Crystal  Method  Mass density [g/cm³]
a-Y0.51Si0.49O1.745  an ML model of a learned potential  3.89
a-Si0.48La0.4Ta0.12OxNy (N/(N+O) = 0.39)  an ML model of a learned potential  5.21
a-Si0.87Sr0.13OxNy (N/(N+O) = 0.4)  an ML model of a learned potential  2.91
amorphous Y33Si33Ta28Sr6 oxide  an ML model of a learned potential  5.09
a-Si0.38Y0.29Mg0.19Ti0.14O1.665  an ML model of a learned potential  3.61
amorphous Al67Si25La8 oxide  an ML model of a learned potential  3.08
a-Si0.86Al0.14OxNy (N/(N+O) = 0.19)  an ML model of a learned potential  2.46
a-As36Ge17Sb10Se32Te5  an ML model of a learned potential  4.73